Learned estimates of DFT results for possibly hypothetical materials

[ML-r2SCAN] Sr₄Pt₂Au [R3̄m]: shear modulus = 18 GPa
[ML-r²SCAN+rVV10] Y2TiO6 [P213]: shear modulus = 40 GPa